Machine-learning estimates, not calculations

Crystal, Theory, Remark, Separation work [J/m²]
PtCoO₂(0001)/CuInSe₂(101) junction, ML-predicted r²SCAN+rVV10, this method failed a lab check: work of separation, 3.1
Nb₃Au(100)/HfW₂(100) junction, ML-predicted r²SCAN+rVV10, -, 6
Pm-3m Ti3AlC(100) on F-43m ScPdSb(100), ML-predicted r²SCAN+rVV10, this method failed a lab check: work of separation, 2.3
P-421c Pd4S(100) on P63/mmc NiSb(10-10), ML-predicted r²SCAN+rVV10, -, 2.8